# Learned estimates of DFT results for possibly hypothetical materials (not first-principles results)

ML-r2SCAN+rVV10 predicts that amorphous tellurium phosphorus aluminum boron oxynitride (Te0.42P0.31Al0.19B0.08O0.808N0.808) (remark: a learned potential made the glass) has a mass density of 4.2 g/cc.
ML-r2SCAN predicts that orthorhombic titanium iron cobalt silicide TiFe2Co4Si9 (space group P2_12_12_1) (remark: without LO-TO splitting) has a highest optical phonon frequency at Γ of 496 1/cm.